Estimated by a model fitted to DFT

| Compound | Method | Remark | Work of separation [J/m²] |
|---|---|---|---|
| MgCl2(0001) deposited on Ba3V2O8(0001) | ML-predicted r2SCAN+rVV10 | - | 0.23 |
| Ni2B(101) deposited on Ac(100) | ML-predicted r2SCAN+rVV10 | - | 3.42 |
| ZnSe(110) deposited on Rb2PbCl6(110) | ML-predicted r2SCAN+rVV10 | - | 0.2 |
| I4/mcm V5Si3(101) on P63/mmc Zr3Al3C5(0001) | ML-predicted r2SCAN+rVV10 | - | 3.22 |
| Nb3S4(11-20) deposited on Nb21S8(100) | ML-predicted r2SCAN+rVV10 | - | 2.23 |
| Cu(100) deposited on SnTe(110) | ML-predicted r2SCAN+rVV10 | this method failed a lab check: work of separation | 1.45 |
| PtGe(011) deposited on TiN(100) | ML-predicted r2SCAN+rVV10 | - | 1.35 |
| I41/amd Sn(101) on P63/mmc V2GaC(0001) | ML-predicted r2SCAN+rVV10 | - | 3.32 |
| MgWO4(010) (wolframite type)/Sc(0001) interface | ML-predicted r2SCAN+rVV10 | this method failed a lab check: a work of adhesion's change between two substrates | 2.79 |
| AlF3(01−12) (rhombohedral trifluoride type)/Sr(001) interface | ML-predicted r2SCAN+rVV10 | this method failed a lab check: a work of adhesion's change between two substrates | 0.82 |
| Ir(111) on LaScO3(100) (orthorhombic perovskite structure) | ML-predicted r2SCAN+rVV10 | this method failed a lab check: a work of adhesion's change between two substrates | 1.62 |
| LaZn5(0001) deposited on Li3Sb(111) | ML-predicted r2SCAN+rVV10 | this method failed a lab check: work of separation | 1.24 |